# Approximate values from a learned model for real and hypothetical materials (not calculations)

IrSrBa2O6 (space group C2/m) / ML-DFT (r2SCAN) / vibrational free energy at 298 K 9 meV atom⁻¹
InAcBa2Te5 (space group Cmc21) / ML-r2SCAN+rVV10 / vibrational free energy at 298 K -74 meV atom⁻¹
H14C13BrN3O4 (space group P-1) / ML-DFT (r2SCAN) / vibrational free energy at 298 K 186 meV atom⁻¹
CaB (space group Cmcm) / ML-DFT (r2SCAN) / vibrational free energy at 298 K 36 meV atom⁻¹
Sr2Li4CaZnP4 (space group Cmc21) / ML-r2SCAN+rVV10 / vibrational free energy at 298 K 6 meV atom⁻¹
Y2Li2Si3O10 (space group Fdd2) / ML-DFT (r2SCAN) / vibrational free energy at 298 K 64 meV atom⁻¹
SnMg2H3As3O9 (space group Cm) / ML-r2SCAN+U / vibrational free energy at 298 K 76 meV atom⁻¹
TaO3 (space group C2/m) / ML-r2SCAN+rVV10 / vibrational free energy at 298 K 43 meV atom⁻¹